# Values estimated by a neural network for real and hypothetical materials (not first-principles results)

NiZr2 (Fmmm, #69)
functional: ML-r²SCAN
universal elastic anisotropy index: 1.54

Ba3Ga3NpSi2O14 (P321)
functional: ML-r²SCAN+U shifted to the HSE06 gap
birefringence Δn at long wavelengths: 0.036